Machine-learning estimates, not calculations

Fm-3m Pt(100) on P63/mmc K3P(10-10) was studied in ML-predicted r2SCAN+rVV10 (remark: this method failed a lab check: work of separation), where its work per unit area to separate the interface into two free surfaces equals 1.16 J/m2.